Approximate values: calculated results with some random noise added.

Applied to a MoS2/phosphorene heterobilayer (remark: this method failed a lab check: barrier for holes), approximate r²SCAN+rVV10 with HSE06 band edges gives the hole barrier from the lower sheet into the upper as about 0.94 eV.
The binding energy (positive if they attract) (Fermi level at the conduction band's bottom) obtained with approximate HSE06 hybrid DFT for Sc(Zr)–La(Zr) in monoclinic zirconium(IV) oxide is about -0.4 eV.
Applied to Ir Σ11(113) GB + N_i (site 1, 2× supercell), approximate LDA (VASP, on a learned potential's structure, spin orbit: True) gives the segregation energy per defect as -0.06 eV.
With exchange and correlation described by approximate r2SCAN meta-GGA, the upper bound on the migration barrier (within the (0 0 1) plane) for As migration by the interstitial mechanism in InGaZnO4 (P2/m, ordered crystalline, charge +3) is 1.82 eV.
Approximate r2SCAN meta-GGA puts the segregation energy (from the interior of Si0.5Ge0.5) for interfacial Li_i in Si0.5Ge0.5/Si(111) (0.65×10¹⁴ cm⁻²) (remark: the alloy is an ordered stand-in) at about 0.0 eV.
We consider Vac(O)–F(O) in antiferrodistortive strontium titanium trioxide (remark: sensitive to the host's soft mode; the perfect host can distort, which the reference lacks), for which the approximate HSE06 hybrid DFT binding energy (positive if they attract) (Fermi level at mid-gap) is 0.0 eV.
Note that the approximate r²SCAN with HSE06 band edges electron barrier for Rh2P on AlGaN2(0001) (remark: this method failed its lab check) is about 1.67 eV.
Approximate PBE0 puts the binding energy (positive if they attract) (Y_Al(0) + v_N(+3) → Y_Al–v_N(+3)) for Y on Al's site next to a vacancy of N in wurtzite AlN (P63mc) at 0.93 eV.
In this work, the segregation energy from the bulk for interstitial S in the amorphous film of an a-Ti0.50(Si,Ge)0.50/Si0.5Ge0.5 contact (site 3, 3 Ti, 1 Ge and 3 Si neighbors, sample 10) at the approximate HSE06 (VASP, unrelaxed) level is 2.13 eV.
Approximate HSE06 (Ansatz, on a learned potential's structure, mesh ang: 24) | a Σ3(112) grain boundary in W with Si for its tight atom | segregation energy per defect | about -0.3 eV
The entry for H(i)–F(O) in hafnium(IV) silicate (I4_1/amd) records the approximate PBE0 transition level above valence band (+2/0) as 4.26 eV.
When migration of the Zr(Rh)–Vac(Rh) pair in fcc elemental rhodium (Fm-3m) is treated with approximate r2SCAN meta-GGA, the activation energy of diffusion is 3.33 eV.
Evaluating the valence offset (film less substrate) for the PbTi3O7(100)/SnTe(110) heterointerface with approximate r²SCAN+rVV10 with HSE06 band edges gives about -2.4 eV.
The approximate r²SCAN+rVV10 with HSE06 band edges data give the electron barrier from the lower sheet into the upper for a ZrSe2/WSeS heterobilayer as about -1.5 eV.
